Machine-learning estimates, not calculations

* wurtzite GaN [P63mc], Hf on Ga's site next to interstitial Ga: ML-hybrid DFT (HSE06) (remark: shallow levels aren't counted) transition level above valence band (+2/0) 2.83 eV
* cubic BAs [F-43m], F on As's site next to a vacancy of B: surrogate hybrid DFT (HSE06) (remark: shallow levels aren't counted) transition level above valence band (0/-1) 0.7 eV
* hafnon (hafnium silicate), substitutional arsenic impurity at the oxygen site neighboring a substitutional niobium impurity at the silicon site: ML-hybrid DFT (HSE06) (remark: shallow levels aren't counted) transition level above valence band (+6/+4) 0.75 eV
* β-gallium oxide [C2/m], substitutional indium impurity at the gallium site neighboring a vanadium interstitial: ML-predicted hybrid DFT (HSE06) (remark: shallow levels aren't counted) transition level above valence band (+1/0) 3.9 eV
* monoclinic hafnium oxide [P21/c], substitutional arsenic impurity at the oxygen site neighboring a nitrogen interstitial: estimated hybrid DFT (HSE06) (remark: shallow levels aren't counted) transition level above valence band (+6/+4) 0.96 eV
* alpha-quartz silica [P3221], substitutional fluorine impurity at the oxygen site neighboring a sodium interstitial: surrogate hybrid DFT (HSE06) (remark: shallow levels aren't counted) transition level above valence band (+2/0) 3.79 eV
* zinc-blende Si0.5Ge0.5, substitutional carbon impurity at the silicon site neighboring a manganese interstitial, an ordered alloy: ML-hybrid DFT (HSE06) (remark: shallow levels aren't counted) transition level above valence band (+1/0) 0.76 eV
* wurtzite aluminum nitride, substitutional magnesium impurity at the aluminum site neighboring a substitutional silicon impurity at the nitrogen site: estimated hybrid DFT (HSE06) (remark: shallow levels aren't counted) transition level above valence band (+2/+1) 1.56 eV